Parameter used for nickel silver platinum sulfide (Ni0.02AgPt0.98S4) — ML-estimated fundamental band gap: 1.29 eV
Parameter used for iron antimonide (FeSb) — ML-estimated formation enthalpy: -0.07 eV/atom